Properties predicted by machine learning for known or invented materials (not calculations)

Cs2PuBr4 (space group Cm) / ML-r2SCAN+rVV10 / formation energy per atom: -1.97 eV/atom
tetragonal BaOs$_2$P$_2$ (space group #139) / ML-DFT (PBEsol) / resistivity ρ at 300 K: 28.9 uOhm cm
β-In0.25Ga1.75O3/β-In0.5Ga1.5O3 on β-Al0.75Ga1.25O3(−201) / an ML model of a dielectric-dependent hybrid+SOC (remark: this method failed a lab check) / CBM of β-In$_{0.5}$Ga$_{1.5}$O$_3$ relative to β-In$_{0.25}$Ga$_{1.75}$O$_3$: -0.16 eV
ZnTe/In$_{0.6875}$Al$_{0.3125}$As$_{0.875}$P$_{0.125}$ heterojunction grown on InAs(001) / ML-HSE06+SOC (remark: this method failed a lab check) / VBM of ZnTe relative to In$_{0.6875}$Al$_{0.3125}$As$_{0.875}$P$_{0.125}$: 0.01 eV
cubic Ba$_5$Cu$_2$Ge$_5$Rh$_3$ (space group #221) / ML-r2SCAN, quasi-harmonic to first order / r2SCAN-calculated average linear thermal expansivity at T = 300 K: 13.5 ×10⁻⁶ K⁻¹
monoclinic Cr$_2$S$_4$Sc (space group #12) / ML-r2SCAN meta-GGA / resistivity ρ at 300 K: 97 uOhm cm
K$_2$MgH$_4$(001) [I4/mmm]/Cu$_2$O(111) [Pn$\bar{3}$m] stack / ML-r2SCAN+rVV10 (remark: this method failed a lab check) / W$_{sep}$: 1.04 J/m2
monoclinic CdCuO$_2$ (space group #12), (010) facet, from the bulk band edges / ML-HSE06 hybrid DFT / valence band maximum below the vacuum level: 5.77 eV